Machine-learning estimates, not calculations

## hexagonal NbAu₂(101̄1)/rhombohedral BaSnF₆(112̄0)
ML-r²SCAN+rVV10 results
remark: this method failed a lab check: work of separation
work of separation (WoS): 0.72 J/m²

## hexagonal Tm(101̄0)/orthorhombic Pt₂Ge₃(001)
ML-r²SCAN+rVV10 results
work of separation (WoS): 3.77 J/m²

## monoclinic Ta₂Te₃(201̄)/cubic NaF(100)
ML-r²SCAN+rVV10 results
remark: this method failed a lab check: work of separation
work of separation (WoS): 0.26 J/m²

## cubic CoSi₂(111)/rhombohedral RbTbS₂(101̄4)
ML-r²SCAN+rVV10 results
remark: this method failed a lab check: work of separation
work of separation (WoS): 0.78 J/m²

## tetragonal ZnP₂(001)/orthorhombic Y₃GaO₆(110)
ML-r²SCAN+rVV10 results
work of separation (WoS): 0.75 J/m²

## tetragonal MnPt(001)/cubic Nb(110)
ML-r²SCAN+rVV10 results
work of separation (WoS): 4.44 J/m²

## hexagonal Nb₄AlC₃(0001)/orthorhombic YScO₃(110)
ML-r²SCAN+rVV10 results
remark: this method failed a lab check: work of separation
work of separation (WoS): 1.85 J/m²

## orthorhombic BaPd(010)/cubic YbPd(110)
ML-r²SCAN+rVV10 results
work of separation (WoS): 1.38 J/m²

## Sc(0001)–MoB₂(101̄4) (rhombohedral MoB₂ type) interface
ML-r²SCAN+rVV10 results
remark: this method has passed no lab check, and failed one on pairs that react
interfacial cleavage energy: 4.25 J/m²

## P31c Ge3N4(10-10) on Cmc21 BaZnF4(010)
ML-r²SCAN+rVV10 results
work of separation (WoS): 1.02 J/m²

## Fm-3m PtIn2(111) on Pm-3m TlBr(110)
ML-r²SCAN+rVV10 results
remark: this method failed a lab check: work of separation
work of separation (WoS): 0.6 J/m²

## cubic Au(111)/orthorhombic Ca₂Sn(001)
ML-r²SCAN+rVV10 results
remark: this method failed a lab check: work of separation
work of separation (WoS): 1.88 J/m²

## cubic TiPtSn(110)/cubic Cs₂GeF₆(111)
ML-r²SCAN+rVV10 results
work of separation (WoS): 0.46 J/m²

## rhombohedral NaScO₂(101̄4)/tetragonal HgI₂(001)
ML-r²SCAN+rVV10 results
work of separation (WoS): 0.29 J/m²

## Fd-3m TiW(100) [bcc (100)] on Cmcm YGe3(010)
ML-r²SCAN+rVV10 results
work of separation (WoS): 3.7 J/m²

## cubic LaMg(110)/rhombohedral Bi(0001)
ML-r²SCAN+rVV10 results
work of separation (WoS): 1.23 J/m²